Formula, Symmetry, System, Theory, Remark, Result
monoclinic Tl2SnS3, No. 11, -, ML-r2SCAN+rVV10, -, rigidity modulus 14.5 GPa
monolayer WSSe (S side down) on IrO2(110), -, -, ML-r2SCAN+rVV10, -, unrelaxed W_sep 0.54 J/m2
Ca3Ge2, P4/mbm, -, ML-DFT (r2SCAN), -, ωp 2.52 eV
beta-BeO, -, lithium substitutional on beryllium, ML-hybrid DFT (HSE06), further charges may be stable, (0/1-) level relative to the valence band maximum 0.91 eV
Pa4Pd3C4, I4/mmm, -, ML-DFT (PBEsol), -, rigidity modulus 64 GPa
orthorhombic P2S5, No. 43, -, ML-r2SCAN+rVV10, -, rigidity modulus 6.3 GPa
orthorhombic CaAg2Te2, No. 62, -, ML-hybrid DFT (HSE06), -, high-frequency dielectric constant 8.7
orthorhombic Li3AlS3, No. 62, nickel substitutional on lithium, ML-r2SCAN with HSE06 band edges, further charges may be stable, (1+/0) level relative to the valence band maximum 2.04 eV